These calculated values have been blurred a little, so none is exact.

For Sb in place of Ge or Si at the interface of Ge on Si(110) (1.59×10¹⁴ per cm²), the partitioning energy (bulk Ge minus bulk Si) expected from approximate r2SCAN meta-GGA is about 0.0 eV.
Result for the Al0.25Ga0.75N/GaN(0001) interface, approximate r2SCAN meta-GGA level, valence band offset ΔEv (positive if lower in GaN): -0.28 eV.
Density functional theory with approximate HSE06 hybrid DFT puts the migration barrier along [1 0 0] for migration of the zinc interstitial in ordered ferroelectric Hf0.5Zr0.5O2 (Pc, #7, neutral) at about 1.75 eV.
The approximate HSE06 hybrid DFT number for the pairing energy for neutral pair from neutral constituents (positive means attraction) of a beryllium–silicon defect pair (Be(In)–Si(In)) in InP is about 1.8 eV.
If approximate HSE06 hybrid DFT is used for an interstitial copper atom at the interface of In0.25Ga0.75N grown on (0001)-oriented GaN (2.85×10¹⁴ per cm²), the resulting energy change on moving from the main interface site to an interstitial site in the interior of GaN is about 0.4 eV.
The approximate dielectric-dependent hybrid + spin-orbit coupling number for the conduction band offset ΔEc (positive if lower in the first layer) of the interface of β-Al0.25In0.25Ga1.5O3 with β-Al0.75In0.5Ga0.75O3 grown on β-Ga2O3(−201) is -0.14 eV.
Going by approximate r2SCAN meta-GGA, the migration barrier for 3D percolation for vacancy-mediated beryllium diffusion on the magnesium sublattice in MgO (-2 charge state) should be 1.96 eV.
Evaluating the energy of segregation to the interface from within In0.5Al0.5As for interfacial C occupying As or P lattice sites in the In0.5Al0.5As/InP(001) heterostructure (1.43×10¹⁴ per cm²) with approximate r2SCAN meta-GGA gives about 0.2 eV.
The approximate r2SCAN meta-GGA minimum energy found with respect to the nearest pair for charge -3 and defect–defect distance 4.07 Å for a nitrogen–strontium defect pair (N(O)–Sr(Hf)) in HfO2 (Pca21, #29) is -0.67 eV.
The approximate r2SCAN+rVV10 functional places the interfacial work of separation for orthorhombic lead zirconate (001) deposited on tetragonal barium tungstate (001) at about 0.85 J/m².
Within the approximate r2SCAN meta-GGA approximation, the pairing energy for (La(Hf)-Zr(Hf)) (q = +1) from La(Hf) (q = +1) + Zr(Hf) (q = 0) (positive means attraction) for a lanthanum–zirconium defect pair (La(Hf)–Zr(Hf)) in ferroelectric orthorhombic HfO2 (remark: the host may rearrange around La_Hf–Zr_Hf(+1); the host may rearrange around La_Hf(+1)) takes the value about 0.1 eV.
If you need the (+1/-2) level's depth below the conduction band minimum for Si on Al's site next to a vacancy of Al in rhombohedral LaAlO3 (R-3c) (remark: the host may rearrange around Si_Al–v_Al(+1)), approximate HSE06 hybrid DFT gives 4.6 eV.
